Surrogate-model predictions

Task: estimate the ML-estimated r2SCAN+rVV10 result for a cubic InAs(100)/cubic MnO(100) stack.
Answer: work of separation 0.93 J/m²

Q: What does ML-estimated r2SCAN+rVV10 give for a β-Co(100)/hexagonal GaS(0001) stack (remark: this method failed a lab check: work of separation)?
A: The work of separation is 0.93 J/m².

Task: estimate the ML-estimated r2SCAN+rVV10 result for an orthorhombic LaRh(001)/hexagonal Hf₅Ge₃(101̄0) stack.
Answer: work of separation 2.99 J/m²

Q: What does ML-estimated r2SCAN+rVV10 give for a hexagonal Ti(101̄1)/orthorhombic RuB₂(001) stack?
A: The work of separation is 5.62 J/m².

Q: What does ML-estimated r2SCAN+rVV10 give for a CuAu-type NbIr(110)/cubic FeNi₃(100) stack?
A: The work of separation is 5.33 J/m².

Task: estimate the ML-estimated r2SCAN+rVV10 result for a tetragonal Sr₃Ti₂O₇(001)/emplectite BiCuS₂(001) stack.
Answer: work of separation 0.51 J/m²

Q: What does ML-estimated r2SCAN+rVV10 give for a cubic Ti₂C(110)/pyrite-type PtAs₂(100) stack (remark: this method failed a lab check: work of separation)?
A: The work of separation is 3.93 J/m².

Q: What does ML-estimated r2SCAN+rVV10 give for an orthorhombic PtSi(100)/hexagonal CaAgP(0001) stack (remark: this method failed a lab check: work of separation)?
A: The work of separation is 1.7 J/m².